Surrogate-model predictions

Task: estimate the ML-predicted r²SCAN+rVV10 result for orthorhombic platinum monogermanide (001)/PbFCl-type lanthanum fluorosulfide (001) (remark: this method failed a lab check: work of separation).
Answer: work of separation W_sep 0.78 J m-2

Task: estimate the ML-predicted r²SCAN+rVV10 result for P63/mmc Hf(0001) on P4/mmm Ba2Nb5O9(001).
Answer: work of separation W_sep 2.52 J m-2

Q: What does ML-predicted r²SCAN+rVV10 give for TiN(001) on Li2O(110) (antifluorite structure) (remark: this method failed a lab check: a work of adhesion's change between two substrates)?
A: The work of separation W_sep is 0.89 J m-2.

Task: estimate the ML-predicted r²SCAN+rVV10 result for hexagonal YGa₂(101̄1)/orthorhombic copper germanide (001).
Answer: work of separation W_sep 2.23 J m-2

Task: estimate the ML-predicted r²SCAN+rVV10 result for rhombohedral zinc hexafluorostannate (011̄2)/tetragonal SrCu₂O₂(100).
Answer: work of separation W_sep 0.7 J m-2

Q: What does ML-predicted r²SCAN+rVV10 give for L12 ThRh₃(111)/CrB-type nickel monoboride (010)?
A: The work of separation W_sep is 3.34 J m-2.

Task: estimate the ML-predicted r²SCAN+rVV10 result for anti-ThCr2Si2-type Gd₂BiO₂(001)/bcc chromium(110).
Answer: work of separation W_sep 2.7 J m-2

Q: What does ML-predicted r²SCAN+rVV10 give for tetragonal Zr₅Te₄(110)/tetragonal rubidium azide (101) (remark: this method failed a lab check: work of separation)?
A: The work of separation W_sep is 0.62 J m-2.

Q: What does ML-predicted r²SCAN+rVV10 give for Imm2 Cu2GeTe3(101) on P63/mmc CuS(0001)?
A: The work of separation W_sep is 0.91 J m-2.

Q: What does ML-predicted r²SCAN+rVV10 give for loellingite iron diarsenide (101)/tetragonal Cu₂ZnSiTe₄(001)?
A: The work of separation W_sep is 1.05 J m-2.

Task: estimate the ML-predicted r²SCAN+rVV10 result for cubic thorium mononitride (100)/cubic sodium chloride (110) (remark: this method failed a lab check: work of separation).
Answer: work of separation W_sep 0.53 J m-2

Task: estimate the ML-predicted r²SCAN+rVV10 result for hexagonal Nb₂AlC(0001)/rhombohedral diyttrium carbide (0001).
Answer: work of separation W_sep 3.07 J m-2

Q: What does ML-predicted r²SCAN+rVV10 give for a silver(111)/TaN-terminated tantalum nitride (101̄1) (tungsten carbide type) stack (remark: this method has passed no lab check, and failed one on pairs that react)?
A: The work of separation W_sep is 2.07 J m-2.

Q: What does ML-predicted r²SCAN+rVV10 give for P63/mcm Ta5N6(10-10) on P42/nmc HfO2(001) (remark: this method failed a lab check: work of separation)?
A: The work of separation W_sep is 2.83 J m-2.

Task: estimate the ML-predicted r²SCAN+rVV10 result for P-3m1 PtTe2(0001) on Fm-3m Pt(110).
Answer: work of separation W_sep 2.2 J m-2

Task: estimate the ML-predicted r²SCAN+rVV10 result for rock-salt PaAs(100)/tetragonal barium trisulfide (100) (remark: this method failed a lab check: work of separation).
Answer: work of separation W_sep 1.9 J m-2

Task: estimate the ML-predicted r²SCAN+rVV10 result for P4/mmm TaRu(101) on Pa-3 MgSe2(100) (remark: this method failed a lab check: work of separation).
Answer: work of separation W_sep 2.53 J m-2

Q: What does ML-predicted r²SCAN+rVV10 give for cubic carbon(111)/rhombohedral zinc metagermanate (0001)?
A: The work of separation W_sep is 0.7 J m-2.

Task: estimate the ML-predicted r²SCAN+rVV10 result for orthorhombic platinum monogermanide (001)/rock-salt indium monotelluride (111).
Answer: work of separation W_sep 1.17 J m-2

Q: What does ML-predicted r²SCAN+rVV10 give for hexagonal molybdenum mononitride (101̄1)/orthorhombic Ir₃Si₄(100)?
A: The work of separation W_sep is 3.32 J m-2.

Q: What does ML-predicted r²SCAN+rVV10 give for hexagonal technetium(101̄0)/tetragonal neodymium oxytelluride (103) (remark: this method failed a lab check: work of separation)?
A: The work of separation W_sep is 1.81 J m-2.

Q: What does ML-predicted r²SCAN+rVV10 give for Immm CsS(010) on I-42d CuPN2(100)?
A: The work of separation W_sep is 0.87 J m-2.

Q: What does ML-predicted r²SCAN+rVV10 give for P4/mmm MnPt(110) on I-42d ZnGeP2(110) (remark: this method failed a lab check: work of separation)?
A: The work of separation W_sep is 2.14 J m-2.

Q: What does ML-predicted r²SCAN+rVV10 give for cubic rubidium hexachlorotellurate (110)/orthorhombic potassium trisulfide (100)?
A: The work of separation W_sep is 0.34 J m-2.